## copper cadmium germanium sulfide (#31), P substituting for Ge
ML-r2SCAN with HSE06 band edges results
remark: further charges may be stable
transition level above valence band (0/-1): 1.51 eV

## HfO$_6$Sn$_2$ (#15), Nb substituting for Hf
ML-HSE06 results
remark: further charges may be stable
transition level above valence band (0/-1): 4.10 eV

## Cu$_2$MgSe$_2$ (#166), Mg antisite on the Se site
ML-DD-RSH-CAM results
remark: further charges may be stable
transition level above valence band (0/-1): 1.55 eV

## Ba$_7$GeN$_6$ (#60), Li substituting for Ba
ML-DD-RSH-CAM results
remark: further charges may be stable
transition level above valence band (0/-1): 0.62 eV